Estimates, from a fitted model

For each compound: ML-estimated E_g [electron volts]; ML-estimated electronic dielectric constant; ML-estimated melting temperature T_m [K]; ML-estimated enthalpy of formation [eV/atom]; ML-estimated dielectric constant
BaTbHBr<sub>4</sub> | 4.62 3.8 937 -2.09 9
Li<sub>3</sub>Al<sub>3</sub>Se<sub>2</sub>O<sub>12</sub> | 5.22 2.6 1217 -2.24 6.9
Tb<sub>2</sub>Bi<sub>5</sub>F<sub>21</sub> | 4.67 3.1 989 -2.93 25
ZnGeSb<sub>2</sub> | 0.54 16 770 -0.08 17
Mg<sub>0.41</sub>Ga<sub>1.59</sub>O<sub>3</sub> | 5.21 3.2 1999 -2.44 10
Ag<sub>8</sub>SiS<sub>5.52</sub>Te<sub>0.48</sub> | 1.47 7.0 1122 -0.27 13
La<sub>3</sub>InNiO<sub>7</sub> | 3.07 4.4 2102 -2.94 24
Co<sub>3</sub>V<sub>6</sub>Fe<sub>4</sub>O<sub>24</sub> | 1.46 4.9 1397 -2.03 13
Zn<sub>0.99</sub>Hg<sub>0.01</sub>O | 3.06 3.8 2093 -1.79 8
Sm<sub>3</sub>RuS<sub>6</sub>Cl | 1.28 7.0 1634 -1.84 16
BaLi<sub>2</sub>SnTe<sub>4</sub> | 1.14 6.6 1118 -1.03 12
In<sub>2</sub>TeO<sub>2</sub> | 1.17 7.5 1391 -1.36 19
Eu0.7Sr0.3Zn2P2 | 1.18 11 1562 -0.86 18
CPN<sub>3</sub> | 4.94 3.4 702 0.03 5.8
La<sub>2</sub>Si<sub>0.95</sub>O<sub>0.05</sub>Cl<sub>2</sub> | 0.55 10 1367 -1.93 19
NaCa<sub>2</sub>Sb<sub>3</sub>O<sub>10</sub> | 4.20 3.5 1721 -2.22 15
In<sub>1.9</sub>Fe<sub>0.1</sub>O<sub>3</sub> | 3.13 4.2 1953 -1.87 13
Eu2ZnAs2 | 0.81 12 1553 -1.16 18
BaZnSe2 | 2.68 5.9 1450 -1.59 13
SrAg<sub>2</sub>SnSe<sub>4</sub> | 1.23 7.5 1111 -0.78 14
AgGaSiTe<sub>4</sub> | 1.47 9 941 -0.26 12
monoclinic Rb<sub>3</sub>Pr(PS<sub>4</sub>)<sub>2</sub> [No. 15] | 3.16 4.1 1092 -1.28 9
Ru<sub>0.97</sub>Pd<sub>0.03</sub>As<sub>4</sub> | 0.39 21 1280 -0.29 27
Bi<sub>1.63</sub>Sb<sub>0.37</sub>S<sub>3</sub> | 1.23 13 972 -0.31 90